CdGeN₂ (Pna2₁, orthorhombic) by ML-r2SCAN -> isotopically pure average lattice thermal conductivity at 300 K (r2SCAN, BTE) 27.0 W/m-K
CdIn2Te4 (I-4) by ML-r2SCAN+rVV10 -> isotopically pure average lattice thermal conductivity at 300 K (r2SCAN, BTE) 2.75 W/m-K